Predictions of a model fitted to DFT for materials that may not exist (not calculations):

[ML-HSE06] Pb2NaIO6 [#14]: birefringence = 0.053
[ML-r²SCAN] AuTlO [#63]: predicted least direct gap = 0.81 eV
[ML-r²SCAN] IrAgSr4 [I4/mcm]: interband ε2 (3 eV) = 5.73
[ML-r²SCAN+U] BPuO4 [#98]: Debye temperature of the mean phonon frequency = 902 K
[ML-r²SCAN] fresnoite (TiBa2Si2O8): largest thickness coupling k2 = 10.10 %
[ML-r²SCAN] Sr3Ac2WO9 [R3], at 300 K: median speed (heat carriers) = 2.24 km/s
[ML-r²SCAN] Ni2OS [Cmm2]: elastic constant (C33) = 120 GPa
[ML-r²SCAN+rVV10] SnFr6Te5S [#6]: predicted least direct gap = 1.17 eV
[ML-r²SCAN] NbBaRbO4 [#36]: largest longitudinal g = 132 mV m/N
[ML-r²SCAN+rVV10] TiNF [#59]: density = 3.82 g/cm³
[ML-r²SCAN+rVV10] AmRbS4 [#125]: hydrostatic bulk modulus = 39 GPa
[ML-r²SCAN shifted to the HSE06 gap] LaY7S2O14 [P1]: refractive index at 589 nm = 2.04